Rough figures, taken from calculations and perturbed at random.

If you need the transition level above valence band (+4/+2) for the Ca_Al-N_O complex in alpha-aluminium oxide (remark: Ca_Al–N_O(+4) can rearrange into a lower defect; Ca_Al–N_O(+4) may not be converged; the host may rearrange around Ca_Al–N_O(+2); the host may rearrange around Ca_Al–N_O(+4)), approximate HSE06 gives 0.3 eV.
For a vacancy of O next to a vacancy of O in alpha-Al2O3 (R-3c) (remark: v_O–v_O(-4) may not be converged; the host may rearrange around v_O–v_O(-4)), the approximate PBE0 transition level above valence band (-2/-4) is 8.75 eV.
In this work, the transition level above valence band (0/-2) for the Ca_Y-Ca_Y complex in cubic yttrium(III) oxide at the approximate PBE0 level is about 1.49 eV.
The approximate r2SCAN number for the transition level above valence band (+2/+1) of the H_i-O_i complex in monoclinic zirconium oxide (P21/c) is about -0.15 eV.
The transition level above valence band (0/-1) obtained with approximate r2SCAN for a V_Hf center in o-hafnium dioxide (Pca21) (remark: v_Hf(0) can rearrange into a lower defect; the host may rearrange around v_Hf(0); the host may rearrange around v_Hf(-1); v_Hf can rearrange into a lower defect) is 0.56 eV.
Note that the approximate HSE06 transition level above valence band (0/-2) for the Al_C-P_C complex in cubic diamond (carbon) is about 4.86 eV.
Result for the Mg_Hf-V_O complex in monoclinic hafnium dioxide, approximate r2SCAN level, transition level above valence band (-1/-2): 3.6 eV.
Going by approximate HSE06, the transition level above valence band (0/-1) for the Be_B-V_B complex in hexagonal boron nitride (remark: Be_B–v_B(0) can rearrange into a lower defect; Be_B–v_B(0) has rearranged away from the named sites; Be_B–v_B can rearrange into a lower defect) should be 2.5 eV.
In the approximate HSE06 description of the N_P-V_P complex in zincblende gallium monophosphide (F-43m) (remark: N_P–v_P can rearrange into a lower defect), the transition level above valence band (+1/-1) is about 1.3 eV.
With the approximate r2SCAN functional, the transition level above valence band (+4/+3) for the Ga_Ge-N_O complex in tetragonal germanium oxide (remark: Ga_Ge–N_O(+4) may not be converged; Ga_Ge–N_O(+3) has rearranged away from the named sites) works out to -0.25 eV.
With approximate HSE06, the transition level above valence band (0/-2) for interstitial H next to interstitial H in CaF2 (Fm-3m) is 7.33 eV.
Note on B on Si's site next to N on O's site in Si2N2O (Cmc21): transition level above valence band (+2/+1) with approximate HSE06 is 0.8 eV.
The approximate HSE06 result for the transition level above valence band (+1/0) of the Mg_C-S_C complex in diamond (carbon) is about 1.77 eV.
Applied to Hf on Al's site next to Zr on Al's site in alpha-Al2O3 (R-3c) (remark: some electrons of Hf_Al–Zr_Al(-3) may be the host's own), approximate r2SCAN gives the transition level above valence band (-2/-3) as 6.67 eV.
In the approximate HSE06 description of Sc on Al's site next to Zr on Al's site in wurtzite AlN (P63mc), the transition level above valence band (+1/0) is about 4.54 eV.
